Estimates from a network trained on simulations for possibly hypothetical materials (not first-principles results).

Compound & Theory & Remark & Φ$_{Bn}$ [eV] \\
\hline
Cu/AlGaN$_2$(0001) & ML-r²SCAN with HSE06 band edges & this method failed a lab check & 1.97 \\